Surrogate-model predictions

hafnium silicate (I4₁/amd), (Cᵢ + La_Hf) complex; surrogate HSE (remark: shallow levels aren't counted); (+/0) level's depth below the conduction band minimum: 4 eV
bixbyite scandium oxide, (Mnᵢ + Feᵢ) complex; estimated HSE (remark: shallow levels aren't counted); (3+/2+) level's depth below the conduction band minimum: 3.18 eV
diamond cubic Si (Fd-3m), C on Si's site next to I on Si's site; ML-predicted HSE (remark: shallow levels aren't counted); (2+/+) level's depth below the conduction band minimum: 0.91 eV
zinc-blende boron nitride, (Cuᵢ + La_B) complex; surrogate HSE (remark: shallow levels aren't counted); (+/0) level's depth below the conduction band minimum: 1.1 eV
HZO (Pc), (Na_Zr + N_O) complex, ordered alloy; surrogate HSE (remark: shallow levels aren't counted); (4+/2+) level's depth below the conduction band minimum: 4.35 eV
m-hafnium oxide, (Va_O + Cu_Hf) complex; surrogate HSE (remark: shallow levels aren't counted); (−/3−) level's depth below the conduction band minimum: 1.06 eV
rutile titanium dioxide (P4₂/mnm), (Sr_Ti + Nb_Ti) complex; ML-HSE (remark: shallow levels aren't counted); (−/2−) level's depth below the conduction band minimum: 0.14 eV
β-silicon nitride (P6₃/m), (Nb_Si + C_Si) complex; surrogate HSE (remark: shallow levels aren't counted); (0/−) level's depth below the conduction band minimum: 2.27 eV